Surrogate-model predictions

| Compound | Symmetry | Case | Theory | Result |
|---|---|---|---|---|
| monoclinic HfO2 | P21/c | Si occupying one Hf site and an extra Li atom between lattice sites on neighbouring sites | ML-predicted HSE06 | reaction energy gain for Si_Hf(-2) + Li_i(+1) → Si_Hf–Li_i(-1) 1.45 eV |
| InGaZnO4 | P2/m | nearest-neighbor pair of titanium at an indium site and a barium atom occupying a zinc site, an ordered alloy | surrogate HSE06 | binding energy with the Fermi level at the valence band's top -0.09 eV |
| 3C-SiC | F-43m | single Co interstitial and O at a site normally held by C side by side | estimated HSE06 | fixed-charge binding energy for O_C(+2) + Co_i(+1) → O_C–Co_i(+3) -1.15 eV |
| orthorhombic Si2N2O | - | first-neighbour pair formed by a single Nb atom replacing Si and an extra Cl atom between lattice sites | surrogate HSE06 | charge-conserving binding energy for Nb_Si(+1) + Cl_i(-1) → Nb_Si–Cl_i(0) 1.95 eV |
| baddeleyite (ZrO2) | - | Be on the Zr site next to a V_Zr vacancy | surrogate HSE06 | binding energy (positive if they attract) (Be_Zr(-2) + v_Zr(-2) → Be_Zr–v_Zr(-4)) 0.59 eV |
| bixbyite In2O3 | Ia-3 | substitutional Ba on the In site with a single Ge atom replacing In as its nearest neighbour | ML-HSE06 | defect-pair binding energy for Ba_In(-1) + Ge_In(+1) → Ba_In–Ge_In(0) 0.74 eV |
| bulk 2H-MoS2 | - | N substituting for S paired with an extra, interstitial C atom | ML-estimated HSE06 | reaction energy gain for N_S(-1) + C_i(0) → N_S–C_i(-1) 1.6 eV |
| diamond cubic Si | - | Co at an interstitial site directly beside the Si monovacancy | surrogate HSE06 | binding energy of the -2 complex 2.01 eV |
| zircon-type HfSiO4 | - | substitutional copper on the silicon sublattice next to a beryllium interstitial | surrogate HSE06 | energy lowering upon pairing, Cu_Si(-1) + Be_i(+2) → Cu_Si–Be_i(+1) 1.92 eV |
| MgO | Fm-3m | complex of B substituting for Mg and Re substituting for Mg | estimated HSE06 | complex binding energy, B_Mg(+1) + Re_Mg(+2) → B_Mg–Re_Mg(+3) 0.07 eV |
| α-Al2O3 | R-3c | Ag_Al-Zn_Al pair | estimated HSE06 | binding energy (positive if they attract) (Ag_Al(0) + Zn_Al(0) → Ag_Al–Zn_Al(0)) 0.43 eV |
| β-Ga2O3 | - | extra, interstitial oxygen atom beside a gallium vacancy | estimated HSE06 | binding energy (positive if they attract) (between neutral defects) 2.35 eV |